Within ML-r2SCAN meta-GGA, a (112) slab of tetragonal Li7CN2 (space group P4/mmm, #123) is found to have a work function of 2.5 eV.
Within ML-r2SCAN+rVV10, the (100) surface of CaLa6Ni4TeP8 (space group P4mm) is found to have a work function of 3.6 eV.
Within ML-r2SCAN meta-GGA, the (310) surface of WRh4 (space group I4/m) is found to have a work function of 4.9 eV.
Within ML-r2SCAN meta-GGA, a (111) slab of cubic La2CuAl (space group Fm-3m, #225) is found to have a work function of 2.7 eV.